Estimates from a network trained on simulations for real and hypothetical materials:

[ML-r2SCAN meta-GGA] MgCu2-type YbNi2: vt = 2.16 km s⁻¹
[ML-r2SCAN meta-GGA] tetragonal RbWSbO6 (No. 102): vt = 3.13 km s⁻¹
[ML-r2SCAN+U] monoclinic In2Fe2Rh2O11 (No. 11): vt = 3.38 km s⁻¹
[ML-r2SCAN meta-GGA] monoclinic CoTi2Te4 (No. 12): vt = 2.37 km s⁻¹
[ML-r2SCAN meta-GGA] monoclinic Ti2Co3Cu4 (No. 12): vt = 2.94 km s⁻¹
[ML-r2SCAN meta-GGA] trigonal Ba4CaMg3Cu8Ge8 (No. 164): vt = 2.42 km s⁻¹
[ML-r2SCAN meta-GGA] tetragonal Rh2Ir9Sn (No. 123): vt = 2.93 km s⁻¹
[ML-r2SCAN meta-GGA] cubic MnNiRuIn (No. 216): vt = 2.78 km s⁻¹
[ML-r2SCAN meta-GGA] tetragonal SmW2Si2 (No. 139): vt = 2.82 km s⁻¹
[ML-r2SCAN meta-GGA] orthorhombic Bi2O2(SO3) (No. 39): vt = 1.98 km s⁻¹
[ML-r2SCAN meta-GGA] Ca2AlH7 (C2/c): vt = 3.85 km s⁻¹
[ML-r2SCAN meta-GGA] tetragonal Ba5Zn4H (No. 123): vt = 1.77 km s⁻¹
[ML-r2SCAN meta-GGA] GdPd2Nb3 (P6/mmm): vt = 2.29 km s⁻¹
[ML-r2SCAN meta-GGA] monoclinic Zr2Nb4Ni3Pt3 (No. 7): vt = 2.51 km s⁻¹
[ML-r2SCAN+U+rVV10] trigonal C7H9CoBrO7 (No. 143): vt = 2.23 km s⁻¹
[ML-r2SCAN meta-GGA] tetragonal Fe2CoSn8Mo2Ru (No. 131): vt = 2.76 km s⁻¹